Estimates for ideal, clean interfaces

Formula & Method & Remark & Work of separation [J/m2] \\
\hline
LaGa$_2$(10$\bar{1}$2) with a Mg(10$\bar{1}$1) overlayer & ML-estimated r2SCAN+rVV10 & - & 1.6 \\
RbHoSe$_2$(11$\bar{2}$0) with a TaSi$_2$(10$\bar{1}$1) overlayer & ML-estimated r2SCAN+rVV10 & this method failed a lab check: work of separation & 1.1 \\
Fe$_3$Al(110) with a VB$_2$(10$\bar{1}$1) overlayer & ML-estimated r2SCAN+rVV10 & - & 4.6 \\
cubic C(111) with a TaAs$_2$(10$\bar{1}$) overlayer & ML-estimated r2SCAN+rVV10 & this method failed a lab check: work of separation & 2.9 \\
P63/m Nb3Se4(10-10) on R-3m Ge4As2Te7(0001) & ML-estimated r2SCAN+rVV10 & this method failed a lab check: work of separation & 0.9 \\
NiAl(110) coating on WO$_2$(100) (tugarinovite structure) & ML-estimated r2SCAN+rVV10 & this method has passed no lab check, and failed one on pairs that react & 1.7 \\
PtAl(110) with a TbZn(110) overlayer & ML-estimated r2SCAN+rVV10 & - & 3.3 \\
ZrSe$_3$(001) with a TaRu(101) overlayer & ML-estimated r2SCAN+rVV10 & this method failed a lab check: work of separation & 2.5 \\
TlCl(100) with a Nb$_3$Au(100) overlayer & ML-estimated r2SCAN+rVV10 & this method failed a lab check: work of separation & 1.1 \\
YRh$_2$(111) with a Sn(101) overlayer & ML-estimated r2SCAN+rVV10 & - & 3.3 \\
I4/mmm SrGa4(112) on Pnma Cr3C2(001) & ML-estimated r2SCAN+rVV10 & - & 2.6 \\
Ba$_3$P$_4$(100) with a Rb$_2$CaH$_4$(001) overlayer & ML-estimated r2SCAN+rVV10 & - & 0.4 \\
P63/mmc AuSn(0001) on P63/mmc Ti3Al(0001) & ML-estimated r2SCAN+rVV10 & - & 3.1 \\
Ti$_5$Si$_4$(101) with a TaSi$_2$(10$\bar{1}$0) overlayer & ML-estimated r2SCAN+rVV10 & - & 3.8 \\
ZnTe(100) with a LuS(100) overlayer & ML-estimated r2SCAN+rVV10 & this method failed a lab check: work of separation & 0.8 \\
CdCl$_2$(0001) with a BaAgSb(0001) overlayer & ML-estimated r2SCAN+rVV10 & - & 0.3 \\
Fm-3m GeTe(100) on Pm-3m CsPbF3(100) & ML-estimated r2SCAN+rVV10 & - & 0.3 \\
RbHoO$_2$(10$\bar{1}$1) with an As(0001) overlayer & ML-estimated r2SCAN+rVV10 & this method failed a lab check: work of separation & 0.4 \\
Ba$_2$ZnAs$_2$(010) with a CoPt(001) overlayer & ML-estimated r2SCAN+rVV10 & this method failed a lab check: work of separation & 1.7 \\
P213 PdGa(100) on P-3m1 Pr2O2S(0001) & ML-estimated r2SCAN+rVV10 & this method failed a lab check: work of separation & 1 \\
P4mm PbTiO3(210) on R-3m RbTbS2(10-14) & ML-estimated r2SCAN+rVV10 & - & 1.3 \\
MoB(001) with a MoB$_2$(10$\bar{1}$4) overlayer & ML-estimated r2SCAN+rVV10 & - & 3.8 \\
Ti$_2$AlN(0001) with a ZrB$_{12}$(110) overlayer & ML-estimated r2SCAN+rVV10 & - & 5.6 \\
BiSe$_2$(10$\bar{1}$) with a RbTbS$_2$(0001) overlayer & ML-estimated r2SCAN+rVV10 & - & 0.5 \\
Pd$_{13}$Te$_3$(111) with a bcc W(110) overlayer & ML-estimated r2SCAN+rVV10 & - & 4.3 \\
SrBi$_2$Ta$_2$O$_9$(100) with a VRh$_3$(100) overlayer & ML-estimated r2SCAN+rVV10 & this method failed a lab check: work of separation & 3.3 \\
SrBi$_2$O$_4$(100) with a CsPbF$_3$(110) overlayer & ML-estimated r2SCAN+rVV10 & - & 0.2 \\
HfO$_2$(010) (Pbca) with a CaCO$_3$(10$\bar{1}$4) overlayer & ML-estimated r2SCAN+rVV10 & - & 1.4 \\
CaGe$_2$O$_5$(010) with a Ti$_3$SiC$_2$(0001) overlayer & ML-estimated r2SCAN+rVV10 & this method failed a lab check: work of separation & 2.7 \\
GeSe(100) with an AlB$_2$(10$\bar{1}$1) overlayer & ML-estimated r2SCAN+rVV10 & this method failed a lab check: work of separation & 0.6 \\
P4/mmm Ba2Nb5O9(001) on Cmcm Sr3Sn2O7(100) & ML-estimated r2SCAN+rVV10 & this method failed a lab check: work of separation & 2.4 \\
SrF$_2$(111) with a TiN(100) overlayer & ML-estimated r2SCAN+rVV10 & this method failed a lab check: work of separation & 0.5 \\